# Neural-network predictions

ML-r2SCAN+D3 run on amorphous Ge34Si10Se38As18 (remark: a learned potential made the glass) finished: estimated Eg (without band tails) = 1.44 eV
ML-DFT (r2SCAN) run on Cu4B4SSe7 (P2), (011) surface finished: specific surface energy = 0.32 J m-2
ML-r2SCAN+rVV10 run on a-Nb52La19S12Te17 (remark: a learned potential made the glass) finished: Young's modulus = 73 GPa
ML-r2SCAN+U run on YbU(BO3)2 (R-3) finished: G = 44.2 GPa
ML-DFT (r2SCAN) run on BaSeF6 (R-3m) finished: effective mass of holes = 2.57 m_e
ML-r2SCAN+rVV10 with HSE06 band edges run on Fm-3m Xe(110) on I4/mmm Ba2ZrO4(001) finished: valence band lineup (Xe measured from Ba2ZrO4) = -3.27 eV
ML-r2SCAN+rVV10 with HSE06 band edges run on hexagonal Zn(0001) contact to trigonal HfS2(0001) (remark: this method failed a lab check) finished: φBn = 0.22 eV
ML-DFT (r2SCAN) run on CrFeZn4Hf2 (P212121) finished: K0 = 116 GPa
ML-DFT (r2SCAN) run on TiAl2/O-terminated diamond(001) Schottky junction finished: interfacial energy = -4.44 J m-2
ML-r2SCAN+rVV10 with HSE06 band edges run on film of Cd(0001) on Sr-terminated orthorhombic perovskite-structured SrHfO3(010) finished: φBn = 2.66 eV
ML-r2SCAN with HSE06's shift run on amorphous 57Y2O3-43Nb2O5 (mol%) (remark: a learned potential made the glass; this method failed a lab check) finished: estimated Tauc bandgap Eg = 4.53 eV
ML-DFT (r2SCAN) run on Zr5Si3/4H-SiC(000-1) Schottky junction finished: interfacial energy = 1.82 J m-2